| Crystal | Space group | Method | Result |
|---|---|---|---|
| Rh5Se | Cmmm | ML-r²SCAN | volume-normalized absorption cross section of a small nanosphere in water (700–1350 nm) 2.23 μm²/μm³ |
| Lu2TeS2 | P2_1/c, monoclinic | ML-r²SCAN | magnetization M 0.000 μB/atom |